Estimated by a model fitted to DFT

surrogate r²SCAN+rVV10 run on CuPN2 (101)/NaRhO2 (10-14) finished: work of separation per unit area = 1.39 J/m²
surrogate r²SCAN+rVV10 run on Pd2B (101)/HgF2 (110) (remark: this method failed a lab check: work of separation) finished: work of separation per unit area = 1.13 J/m²
surrogate r²SCAN+rVV10 run on hexagonal C (0001)/Zr3Al3C5 (0001) finished: work of separation per unit area = 0.97 J/m²
surrogate r²SCAN+rVV10 run on NbRh3 (111)/LaH2 (111) finished: work of separation per unit area = 2.77 J/m²
surrogate r²SCAN+rVV10 run on Cu3Au (111)/VC (001) interface (remark: this method has passed no lab check, and failed one on pairs that react) finished: interface separation energy = 2.18 J/m²
surrogate r²SCAN+rVV10 run on I4/mcm Zr2Si(101) on Fm-3m CaO(100) (remark: this method failed a lab check: work of separation) finished: work of separation per unit area = 1.37 J/m²
surrogate r²SCAN+rVV10 run on Zr (0001)/corundum-type In2O3 (11−20) interface (remark: this method failed a lab check: a work of adhesion's change between two substrates) finished: interface separation energy = 5.1 J/m²
surrogate r²SCAN+rVV10 run on Cmcm BaPd(010) on R-3m CaCN2(01-12) (remark: this method failed a lab check: work of separation) finished: work of separation per unit area = 0.43 J/m²
surrogate r²SCAN+rVV10 run on SrAg5 (11-21)/NbIr3 (111) finished: work of separation per unit area = 2.81 J/m²
surrogate r²SCAN+rVV10 run on HfN (100)/RuO2 (110) finished: work of separation per unit area = 4.09 J/m²
surrogate r²SCAN+rVV10 run on Fm-3m TiC(100) on P-6m2 TaN(10-10) finished: work of separation per unit area = 0.97 J/m²
surrogate r²SCAN+rVV10 run on monoclinic MoO2 (10-1)/NiTe2 (0001) finished: work of separation per unit area = 0.3 J/m²
surrogate r²SCAN+rVV10 run on TaN (11-20) (P-6m2)/NiAl (110) finished: work of separation per unit area = 3.13 J/m²
surrogate r²SCAN+rVV10 run on NaInSe2 (10-11)/InSe (0001) (P63/mmc) finished: work of separation per unit area = 0.22 J/m²
surrogate r²SCAN+rVV10 run on ZrNi3 (0001)/Ta (110) finished: work of separation per unit area = 4.62 J/m²
surrogate r²SCAN+rVV10 run on Tl2PtCl6 (111)/ScVO4 (100) finished: work of separation per unit area = 0.43 J/m²